NbAlCoIr2 intermetallic [I4mm, no. 107], (100) face by ML-r²SCAN -> adsorption energy of H by r2SCAN -0.85 eV
lanthanum zirconium oxide (La2Zr2O7) [C2/m, no. 12], Ni substituting for La, in the growth that favours it most by ML-r2SCAN with HSE06 band edges (remark: further charges may be stable) -> formation energy with Fermi level in mid gap 1.77 eV
Ag2GeSeS2 (110) surface [Cmc2_1, no. 36] by ML-RPBE -> adsorption energy of CO by RPBE -0.19 eV
rhombohedral LaCuO2(01-12) on a cubic BaSnO3(100) substrate, lattice match 2 by ML-r2SCAN+rVV10 (remark: this method failed a lab check) -> work of separation 1.44 J/m²
Al0.9375Ga0.0625As0.375Sb0.625/GaAs0.25Sb0.75 on InAs(001) by ML-HSE06 + SOC (remark: this method failed a lab check) -> electron barrier from the first layer into the second -0.48 eV
Ir(001) on SrMoO4(001) (scheelite structure) by ML-r2SCAN+rVV10 with HSE06 band edges -> electron barrier 1.40 eV
SrScO5As [P-1, no. 2] by ML-r2SCAN+U+rVV10 -> estimated band gap 4.03 eV
Al15.6Hf14.5La7.1O62.9 glass by ML-r2SCAN with HSE06's shift (remark: a learned potential made the glass; this method failed a lab check) -> estimated Tauc gap 5.79 eV